Q: What does ML-r2SCAN shifted to the HSE06 gap give for La2PaCu2AgO8 [R32]?
A: The photovoltaic efficiency limit of a 0.5 μm film from direct optical transitions is 2.1 %.

Task: estimate the ML-r2SCAN shifted to the HSE06 gap result for tetragonal Cs₄OsO₄ [I4/m, tetragonal].
Answer: photovoltaic efficiency limit of a 0.5 μm film from direct optical transitions 5.1 %

Task: estimate the ML-r2SCAN+rVV10 shifted to the HSE06 gap result for triclinic C₁₂H₁₄LuF₃O₂ [P1̄, triclinic].
Answer: photovoltaic efficiency limit of a 0.5 μm film from direct optical transitions 0.0 %

Q: What does ML-r2SCAN shifted to the HSE06 gap give for Al2MnO2Se2 [C2/c]?
A: The photovoltaic efficiency limit of a 0.5 μm film from direct optical transitions is 2.1 %.

Q: What does ML-r2SCAN+rVV10 shifted to the HSE06 gap give for triclinic C₁₅H₁₁ClAlN₃Mg₄ [P1̄, triclinic]?
A: The photovoltaic efficiency limit of a 0.5 μm film from direct optical transitions is 0.5 %.

Task: estimate the ML-r2SCAN+rVV10 shifted to the HSE06 gap result for rhombohedral KGdTe₂ [R3̄m, rhombohedral].
Answer: photovoltaic efficiency limit of a 0.5 μm film from direct optical transitions 9.5 %

Task: estimate the ML-r2SCAN+rVV10 shifted to the HSE06 gap result for monoclinic C₁₂H₁₆I₂N₂O [C2/m, monoclinic].
Answer: photovoltaic efficiency limit of a 0.5 μm film from direct optical transitions 6.7 %

Q: What does ML-r2SCAN+rVV10 shifted to the HSE06 gap give for rhombohedral NaBa₃NbS₆ [R3̄c, rhombohedral]?
A: The photovoltaic efficiency limit of a 0.5 μm film from direct optical transitions is 24.9 %.

Q: What does ML-r2SCAN+rVV10 shifted to the HSE06 gap give for Na3BiSe3 [R3c]?
A: The photovoltaic efficiency limit of a 0.5 μm film from direct optical transitions is 8.8 %.

Task: estimate the ML-r2SCAN+rVV10 shifted to the HSE06 gap result for Y2MnSe4 [Fd-3m].
Answer: photovoltaic efficiency limit of a 0.5 μm film from direct optical transitions 7.4 %

Q: What does ML-r2SCAN+rVV10 shifted to the HSE06 gap give for monoclinic O₂H₃CuTe₄S [P2₁/c, monoclinic]?
A: The photovoltaic efficiency limit of a 0.5 μm film from direct optical transitions is 23.1 %.

Q: What does ML-r2SCAN shifted to the HSE06 gap give for monoclinic C₅H₆NO₇V₃ [P2₁, monoclinic]?
A: The photovoltaic efficiency limit of a 0.5 μm film from direct optical transitions is 7.1 %.

Task: estimate the ML-r2SCAN shifted to the HSE06 gap result for tetragonal K₃USbF₁₃ [P4/nmm, tetragonal].
Answer: photovoltaic efficiency limit of a 0.5 μm film from direct optical transitions 0.1 %

Task: estimate the ML-r2SCAN shifted to the HSE06 gap result for tetragonal ordered Mg₂Sn₀.₅Ge₀.₅ [P4/mmm, tetragonal].
Answer: photovoltaic efficiency limit of a 0.5 μm film from direct optical transitions 1.9 %

Task: estimate the ML-r2SCAN+U shifted to the HSE06 gap result for rhombohedral Cs₂Ta₆VCl₁₈ [R3̄, rhombohedral].
Answer: photovoltaic efficiency limit of a 0.5 μm film from direct optical transitions 17.7 %

Task: estimate the ML-r2SCAN+U shifted to the HSE06 gap result for orthorhombic CdNi₄O₅ [Immm, orthorhombic].
Answer: photovoltaic efficiency limit of a 0.5 μm film from direct optical transitions 0.7 %

Task: estimate the ML-r2SCAN shifted to the HSE06 gap result for Ba2HgF6 [P-3m1].
Answer: photovoltaic efficiency limit of a 0.5 μm film from direct optical transitions 0.0 %

Q: What does ML-r2SCAN+U shifted to the HSE06 gap give for cubic Cs₁₆Ni₇MnF₄₈ [Fm3̄m, cubic]?
A: The photovoltaic efficiency limit of a 0.5 μm film from direct optical transitions is 1.9 %.

Q: What does ML-r2SCAN+rVV10 shifted to the HSE06 gap give for monoclinic K₃Y₂CeS₆ [C2/m, monoclinic]?
A: The photovoltaic efficiency limit of a 0.5 μm film from direct optical transitions is 2.6 %.

Q: What does ML-r2SCAN shifted to the HSE06 gap + spin-orbit coupling give for triclinic Ba₂SiTe₄P₂S₆ [P1̄, triclinic]?
A: The photovoltaic efficiency limit of a 0.5 μm film from direct optical transitions is 25.4 %.

Task: estimate the ML-r2SCAN shifted to the HSE06 gap result for trigonal HgPdTeO₆ [P3̄1c, trigonal].
Answer: photovoltaic efficiency limit of a 0.5 μm film from direct optical transitions 5.2 %

Q: What does ML-r2SCAN+U shifted to the HSE06 gap give for MgPuF6 [C2/m]?
A: The photovoltaic efficiency limit of a 0.5 μm film from direct optical transitions is 0.1 %.

Q: What does ML-r2SCAN+U shifted to the HSE06 gap give for triclinic Fr₂RbMn₃F₁₂ [P1̄, triclinic]?
A: The photovoltaic efficiency limit of a 0.5 μm film from direct optical transitions is 1.1 %.

Task: estimate the ML-r2SCAN shifted to the HSE06 gap result for TlLa2O4F [P4/mmm].
Answer: photovoltaic efficiency limit of a 0.5 μm film from direct optical transitions 1.2 %